# Predictions of a model fitted to DFT for known or invented materials

diamond(100)/ZrZn interface; ML-r2SCAN with HSE06 band edges (remark: this method failed a lab check); electron barrier: 4.1 eV
Sr₂ZrSnSi₂O₁₀ (P1̄); ML-r²SCAN; hole mass: 4 m_e
amorphous Ge46Ti26Si19Ta9 oxide; ML-r2SCAN+rVV10 (remark: a learned potential made the glass); Young's modulus: 59 GPa
bilayer of AgCN₂H₃; ML-r2SCAN+rVV10 (remark: this method failed a lab check); work of separation: 0.36 J/m²
LaZrTa₃O₁₁ (P6₃22), neutral lanthanum vacancy (V_La), in the lanthanum-rich limit; ML-r²SCAN; formation energy: 14.8 eV
Fm-3m SrO(100) on Pnma SnS(100); ML-r2SCAN+rVV10 with HSE06 band edges; valence offset (film less substrate): -1.8 eV
YZn₃P₂IrO₁₂ (P2₁/c); ML-r²SCAN (remark: without LO-TO splitting); highest zone-center phonon frequency: 1077 cm-1
Mn₃Si₈SnPd₃₂ (P4/nmm); ML-r²SCAN; estimated band gap: 0.0 eV